Machine-learning estimates for possibly hypothetical materials

Bi impurity in Rh at T = 600 K | ML-r2SCAN | Gibbs energy of GB segregation: -0.94 eV
C impurity in Al at T = 800 K | ML-r2SCAN | Gibbs energy of GB segregation: -0.45 eV
K impurity in Ir at T = 800 K | ML-r2SCAN | Gibbs energy of GB segregation: -2.09 eV
La impurity in Ag at T = 450 K | ML-r2SCAN | Gibbs energy of GB segregation: -0.98 eV
Na impurity in Ag at T = 500 K | ML-r2SCAN | Gibbs energy of GB segregation: -0.27 eV
Zn impurity in Pd at T = 600 K | ML-r2SCAN | Gibbs energy of GB segregation: -0.11 eV
Zr impurity in Al at T = 650 K | ML-r2SCAN | Gibbs energy of GB segregation: -0.43 eV
Na impurity in Pd at T = 700 K | ML-r2SCAN | Gibbs energy of GB segregation: -0.22 eV
V impurity in Ru at T = 850 K | ML-r2SCAN | Gibbs energy of GB segregation: -0.18 eV
Sr impurity in Ti at T = 550 K | ML-r2SCAN | Gibbs energy of GB segregation: -0.49 eV
Co impurity in Pt at T = 850 K | ML-r2SCAN | Gibbs energy of GB segregation: 0.05 eV
hydrogen in hexagonal close-packed cobalt at 450 K | ML-r2SCAN | Gibbs energy of GB segregation: -0.19 eV